Estimated by a model fitted to DFT

ML-r2SCAN+rVV10 predicts that the F-43m TiPtGe(110)/I-42d CdGeAs2(101) interface has a work of separation (WoS) of 1.77 J m⁻².
ML-r2SCAN+rVV10 predicts that the I4/mmm SrGa4(112)/Fm-3m GdSb(100) interface has a work of separation (WoS) of 1.34 J m⁻².
ML-r2SCAN+rVV10 gives the C2/m Nb2Se(100)/Pm-3m TbMg(110) interface a work of separation (WoS) of 2 J m⁻².
ML-r2SCAN+rVV10 predicts that the Fm-3m Pd(100)/R-3m MgAl2Se4(0001) interface (remark: this method failed a lab check: work of separation) has a work of separation (WoS) of 1.01 J m⁻².
ML-r2SCAN+rVV10 gives the Pm-3m Ti3InN(110)/Fm-3m Co2FeAl(110) interface a work of separation (WoS) of 4.59 J m⁻².
ML-r2SCAN+rVV10 predicts that P63/mmc WB2(0001) on P-3m1 La2O2S(01-11) (remark: this method failed a lab check: work of separation) has a work of separation (WoS) of 1.71 J m⁻².
ML-r2SCAN+rVV10 predicts that the P6_3/mmc Zr(10-10)/Pmc2_1 AlInN2(110) [wurtzite (10-10)] interface (remark: this method failed a lab check: work of separation) has a work of separation (WoS) of 3.8 J m⁻².
ML-r2SCAN+rVV10 predicts that the Pm-3m YPd3(111)/R-3m Bi2Te3(0001) interface (remark: this method failed a lab check: work of separation) has a work of separation (WoS) of 1.32 J m⁻².
ML-r2SCAN+rVV10 gives the Pm-3m AuZn(110)/I4/m Nb21S8(110) interface a work of separation (WoS) of 3.57 J m⁻².
ML-r2SCAN+rVV10 predicts that the P6_3/mmc Nb2AlC(0001)/Cmcm YGe3(001) interface has a work of separation (WoS) of 3.77 J m⁻².
ML-r2SCAN+rVV10 predicts that the P6/mmm CoSn(10-10)/P4/mmm MnPd(001) interface has a work of separation (WoS) of 3.55 J m⁻².
ML-r2SCAN+rVV10 predicts that the Im-3m Fe(100)/P6/mmm BaAg5(0001) interface has a work of separation (WoS) of 2.02 J m⁻².
ML-r2SCAN+rVV10 gives the Fm-3m Ag(111)/P4/mbm KAlF4(001) interface (remark: this method failed a lab check: work of separation) a work of separation (WoS) of 0.17 J m⁻².
ML-r2SCAN+rVV10 gives the C2/m CoGe(100)/Pnma SrCaSi(100) interface (remark: this method failed a lab check: work of separation) a work of separation (WoS) of 1.65 J m⁻².
ML-r2SCAN+rVV10 predicts that the Ama2 Sr2SnS4(100)/F-43m AlAs(110) interface has a work of separation (WoS) of 0.82 J m⁻².
ML-r2SCAN+rVV10 predicts that the I4_1/amd Sn(101)/P6_3/m Si3N4(11-20) interface (remark: this method failed a lab check: work of separation) has a work of separation (WoS) of 2.05 J m⁻².
ML-r2SCAN+rVV10 predicts that P-421m BaTe3(001) on Fm-3m YN(100) has a work of separation (WoS) of 0.49 J m⁻².
ML-r2SCAN+rVV10 gives P-3m1 CaMg2As2(10-11) on R-3m RbYS2(10-14) a work of separation (WoS) of 0.69 J m⁻².
ML-r2SCAN+rVV10 predicts that the I4_1md TaAs(101)/P6_3/mmc Zn(0001) interface has a work of separation (WoS) of 1.71 J m⁻².
ML-r2SCAN+rVV10 gives Pm-3m NbO(100) on Fd-3m HfW2(100) a work of separation (WoS) of 4.23 J m⁻².
ML-r2SCAN+rVV10 predicts that P4/mmm MnPt(101) on Pn-3m SiC2N4(111) (remark: this method failed a lab check: work of separation) has a work of separation (WoS) of 1.17 J m⁻².
ML-r2SCAN+rVV10 predicts that the W(110)/Al-terminated 211 MAX-structured Ti2AlN(0001) interface (remark: this method has passed no lab check, and failed one on pairs that react) has an interfacial cleavage energy of 4.77 J m⁻².
ML-r2SCAN+rVV10 predicts that the I-42d AgAlTe2(101)/P-62m CaP(10-10) interface has a work of separation (WoS) of 0.91 J m⁻².
ML-r2SCAN+rVV10 predicts that Pt3Sn(111) on VC(110) (rock salt structure) (remark: this method has passed no lab check, and failed one on pairs that react) has an interfacial cleavage energy of 3.69 J m⁻².